# Properties predicted by machine learning (not first-principles results)

amorphous Fe63Co24B13 | ML-DFT-r2SCAN (remark: a learned potential made the glass) | density 7.73 g/cm³
C₁₆H₁₁Cl₄CsO₆(1 1 1) (space group P1̄, #2) | ML-DFT-r2SCAN | ionization potential 5.65 eV
monolayer PbI2 on Ag(100) | ML-r²SCAN+rVV10 with HSE06 band edges (remark: this method failed a lab check) | electron barrier -0.25 eV
β-Al0.75In0.5Ga0.75O3/β-Al0.75In0.25GaO3 on β-Al0.75Ga1.25O3(001) | an ML model of a dielectric-dependent hybrid + spin-orbit coupling (remark: this method failed a lab check) | hole barrier from the first layer into the second 0.18 eV
amorphous SiO₂/HfO₂ interface modified by an oxide layer of 75 at.% La and 25 at.% Mo on a cation basis | ML-DFT-r2SCAN (remark: a learned potential made the glass; this method failed a lab check; the HfO2 is largely crystalline) | threshold shift -0.517 V
amorphous La₀.₇₃Al₀.₂₇O₁.₅ | ML-r²SCAN+rVV10 (remark: a learned potential made the glass) | Young's modulus 84 GPa
Na₄SbPtCl₁₂ (space group P4/mmm, #123) | ML-r²SCAN+rVV10 | mean electron mass 2.9 electron masses
Li3V5O10 (space group P1), at 300 K | ML-r²SCAN+U | isotopically pure lattice thermal conductivity 7.1 W/(m K)
K₃PbCl₅ (space group I4/mcm, #140) | ML-r²SCAN+rVV10 | shear modulus 11.4 GPa
amorphous As24Sb12Te44Se20 | ML-DFT-HSE06 (remark: a learned potential made the glass) | estimated gap without tail states 1.45 eV
K₃Pu(SO₂)(CN)₄·H₂O (space group P1̄, #2) | ML-r²SCAN+rVV10 | energy of formation -0.99 eV per atom
amorphous Fe₀.₄₃B₀.₄₇N₀.₁ | ML-DFT-r2SCAN (remark: a learned potential made the glass; the modulus is about 15% above a fully relaxed glass's) | Young's modulus 225 GPa
YCo₃Ru₂(101̄0) (space group P6/mmm, #191) | ML-DFT-r2SCAN | surface energy 2.02 J/m²
BaCaY2S5 (space group P21/m), at 300 K | ML-DFT-r2SCAN | isotopically pure lattice thermal conductivity 2.69 W/(m K)
AsB3O6 (space group C2) | ML-DFT-r2SCAN (remark: without LO-TO splitting) | top optical phonon 1490 cm⁻¹
Th₄FeTe (space group Pnma, #62), neutral V_Te defect, Te-rich conditions | ML-r²SCAN+rVV10 | defect formation energy 3.94 eV
copper(II) sulfide on top of β-Ga₂O₃(100) | ML-r²SCAN with HSE06 band edges (remark: this method failed a lab check) | electron barrier 1.05 eV
CaIrAs (space group P213), (100) surface | ML-DFT-r2SCAN | work function 3.59 eV
orthorhombic barium magnesium fluoride (010)/orthorhombic gadolinium aluminate (001) interface | ML-r²SCAN+rVV10 (remark: this method failed a lab check) | work of separation 1.10 J/m²
AgScO₂ (space group P6₃/mmc, #194), Oᵢ defect | ML-r²SCAN with HSE06 band edges (remark: further charges may be stable) | transition level above valence band (0/-1) 1.78 eV
titanium(0001)/B-terminated zirconium diboride (0001) interface | ML-r²SCAN+rVV10 (remark: this method failed a lab check) | work of separation 6.59 J/m²
MnAu₅Zn₄(0 0 1) (space group P4/mmm, #123) | ML-DFT-r2SCAN | work function 4.34 eV
CsIr₂O₄ (space group Pmmn, #59) | ML-DFT-r2SCAN | shear modulus 29.1 GPa
Li₃Mg₂SbO₆ (space group C2/m, #12) | ML-DFT-r2SCAN | energy of formation -2.37 eV per atom